Estimates, from a fitted model

Columns: ML-estimated volume per atom [Å³]; ML-estimated thermal conductivity k [W/(cm K)]
triclinic Al2SiO4.8S0.2 (P-1) is 9.96, 0.08
Ba5GeBr6O4 is 27.6, 0.009
Ga4GeS8 is 21.8, 0.020
AlP2H5BBrO9 is 11.16, 0.019
orthorhombic Sm3InO6 (Pnnm) is 14.95, 0.034
Ba3CaO is 41.4, 0.069
K2GaH2C5N6O2 is 14.97, 0.017
Ni4Ta2O9 is 10.49, 0.049